Crystal; Functional; Remark; W_sep [J m⁻²]
Pm-3n V3Sn(110) on Fm-3m ZrN(100); ML-r2SCAN+rVV10; this method failed a lab check; 3.48
InP (111)B with a La2O2S (01-11) overlayer; ML-r2SCAN+rVV10; this method failed a lab check; 0.87
GdNbO4 (010) with a Ba4Ta2O9 (0001) overlayer; ML-r2SCAN+rVV10; this method failed a lab check; 0.38
La2Zr2O7 (110) with a Zn3Mo2O9 (101) overlayer; ML-r2SCAN+rVV10; this method failed a lab check; 0.94
ZnF2 (110) with an YNi2 (100) overlayer; ML-r2SCAN+rVV10; this method failed a lab check; 2.23
WSe2 (0001) with a SrO2 (001) overlayer; ML-r2SCAN+rVV10; this method failed a lab check; 0.36
SnO2 (110) with a TiTe2 (0001) overlayer, coincidence cell 2; ML-r2SCAN+rVV10; this method failed a lab check; 0.37
Fm-3m Pd(111) on I-42d CuPN2(101); ML-r2SCAN+rVV10; this method failed a lab check; 2.49
SnO2 (100) with a Sb2Te (0001) overlayer; ML-r2SCAN+rVV10; this method failed a lab check; 0.41
tetragonal BaTiO3 (100) with a BaZrO3 (100) overlayer; ML-r2SCAN+rVV10; this method failed a lab check; 2.91
CdTe (100) with a CuSe2 (101) overlayer; ML-r2SCAN+rVV10; this method failed a lab check; 0.45
trigonal Pr2O3 (0001) with a Cu (111) overlayer; ML-r2SCAN+rVV10; this method failed a lab check; 1.02